Machine-learning estimates, not calculations

F-43m GaAs(110) on P41212 SiO2(100) was studied in ML-r2SCAN+rVV10, where its ideal work of separation equals 1.43 J m-2.